compound  method  unrelaxed work of adhesion [J m⁻²]
monolayer MoTe2 on NiAl(110)  ML-r2SCAN+rVV10  0.78